All results below come from a machine-learned surrogate that estimates what the named method would give; none is a calculation or measurement. Some random noise has been added.

At the surrogate DFT-HSE06 level, the neutral-pair binding energy (positive when the pair is more stable than its separate neutral parts) for an extra S atom on the monolayer directly beside one Ti atom adsorbed on the sheet in 1L MoSe2 is 2.9 eV.
For Se on C's site next to interstitial W in 4H-SiC (P63mc), the binding energy (positive if they attract) (between neutral defects) at the surrogate DFT-HSE06 level of theory is 0.6 eV.
Note that the surrogate DFT-HSE06 E_bind for neutral defects (positive if bound) for a F–Fe defect pair (F_{C}–Fe_{i}) in 4H-SiC (P63mc, hexagonal) is about 3.7 eV.
Estimated complex binding energy for neutral defects (positive if bound) for interstitial Na next to interstitial Zr in ZnTe (F-43m) (surrogate DFT-HSE06): 0.5 eV.
Checked the surrogate DFT-HSE06 E<sub>bind</sub> (neutral defects, positive if bound) for a pair made of an O vacancy and Li at an interstitial site (V<sub>O</sub>–Li<sub>i</sub>) in anatase (TiO<sub>2</sub>) and got 0.86 eV.
Method: surrogate DFT-HSE06; property: pair binding energy for neutral defects (energy cost of separating the pair); structure: a pair made of S-site N and S-site Sb (NS–SbS) in cubic ZnS; value: about 1.1 eV.
Our surrogate DFT-HSE06 estimate of the binding energy Eb (positive if bound) for neutral defects for a complex of an interstitial Hf atom and a C dopant on a Zr site (Hfᵢ–C_Zr) in tetragonal O₄SiZr (#141) is 7.5 eV.
Surrogate DFT-HSE06 | the H_i–Bi_Zr center in monoclinic ZrO2 (P21/c, #14) | pair binding energy (neutral pair from neutral constituents, energy released on pairing) | 1.7 eV
The binding energy (positive if they attract) (between neutral defects) for palladium substituting for germanium adjacent to hydrogen in an interstitial position in α-quartz GeO$_2$ (P3$_1$21), according to surrogate DFT-HSE06, is 4.51 eV.
Next is P on As's site next to interstitial Mo in zinc-blende AlAs (F-43m), where surrogate DFT-HSE06 puts the binding energy (positive = bound) for neutral defects at about 0.8 eV.
Evaluating the complex binding energy (neutral pair from neutral constituents, positive = bound) for Li on Sn's site next to interstitial Al in rutile SnO2 (P42/mnm) with surrogate DFT-HSE06 gives about 7.1 eV.
Based on surrogate DFT-HSE06, the pair binding energy (isolated defects minus complex) for neutral pair from neutral constituents for a Pt-for-Hf substitution paired with Pd in an interstitial position in hafnon (HfO4Si) is estimated at 6.4 eV.
The binding energy E<sub>b</sub> for neutral pair from neutral constituents (isolated defects minus complex) that surrogate DFT-HSE06 assigns to a pair made of a vanadium atom occupying a Si lattice site and a Zn interstitial defect in orthorhombic Si<sub>2</sub>N<sub>2</sub>O (Cmc2<sub>1</sub>) is 2.0 eV.
Question: For the Au_Ca–S_i pair in fluorite calcium fluoride, what is the E_bind (positive means attraction) for neutral pair from neutral constituents in surrogate DFT-HSE06? Answer: 3.2 eV.
The surrogate DFT-HSE06 functional places the binding energy (positive if they attract) (between neutral defects) for Sn at the Ga position next to a vanadium interstitial defect in zincblende GaAs at -0.08 eV.
